formula & symmetry & method & real part of the refractive index \\
\hline
hexagonal Ti$_4$Y$_2$Ba$_6$Se$_{17}$ & P6$_3$/mmc & ML-HSE06 & 2.73 \\
cubic copper tantalum sulfide (Cu$_3$TaS$_4$) & P$\bar{4}$3m & ML-HSEsol, of the electrons alone, at long wavelengths & 2.28 \\
Rh2SiO5 & I41/amd & ML-r2SCAN & 2.52 \\
triclinic C$_{11}$H$_{15}$N$_5$O$_2$ & P$\bar{1}$ & ML-r2SCAN & 1.67 \\
rhombohedral calcium nitride hydride (Ca$_2$NH) & R$\bar{3}$m & ML-r2SCAN & 2.20 \\
rhombohedral Fe$_7$O$_9$F$_3$ & R3 & ML-r²SCAN+U and HSE06 & 2.26 \\
tetragonal GaZn$_2$CuS$_4$ & I$\bar{4}$ & ML-r2SCAN & 2.54 \\
Bi2MnFe2O8(OH)2 & P21/c & ML-PBEsol+U, on the structure from r²SCAN+U, of the electrons alone, at long wavelengths & 2.64 \\
rhombohedral Cr$_2$ZnSrO$_8$ & R$\bar{3}$ & ML-r2SCAN & 2.02 \\
orthorhombic HgIn$_4$AlY$_3$Te$_4$S$_9$ & Pmc2$_1$ & ML-HSE06 & 2.53 \\
orthorhombic Sn$_2$NiF$_8$ & Fdd2 & ML-r²SCAN and HSE06 & 1.579 \\
hexagonal SnLiHo$_3$S$_7$ & P6$_3$ & ML-HSE06 & 2.50 \\